Machine-learning estimates, not calculations

crystal  functional  remark  W_sep [J/m²]
P21/c TlAsS2(001) on P-4m2 AlGaAs2(100) [zincblende (110)]  ML-estimated r²SCAN+rVV10  -  0.42
cubic V3Sn(111) grown on trigonal Co2AlSi2(0001)  ML-estimated r²SCAN+rVV10  -  4.54
fcc Co(110) grown on cubic RbCl(100)  ML-estimated r²SCAN+rVV10  this method failed a lab check: work of separation  0.42
hexagonal Zr5Al3C(10-10) grown on cubic CsF(100)  ML-estimated r²SCAN+rVV10  this method failed a lab check: work of separation  0.66
cubic CoGa(110) grown on anti-ThCr2Si2-type Gd2BiO2(103)  ML-estimated r²SCAN+rVV10  -  1.48
α-W(100) grown on orthorhombic AuSn4(010)  ML-estimated r²SCAN+rVV10  -  3.17
rhombohedral Sb2Te2Se(0001) grown on δ-ZnCl2(100)  ML-estimated r²SCAN+rVV10  -  0.31
rhombohedral NaYS2(10-11) grown on cubic GaP(110)  ML-estimated r²SCAN+rVV10  -  0.62